Neural-network predictions for possibly hypothetical materials.

## Pb(111) on C(001) (diamond structure)
ML-r²SCAN+rVV10 results
remark: this method failed a lab check
ideal work of separation (W_sep): 1.68 J/m2

## MgY/AlGaN2 (000-1) contact
ML-r2SCAN meta-GGA results
interfacial energy: -0.75 J/m2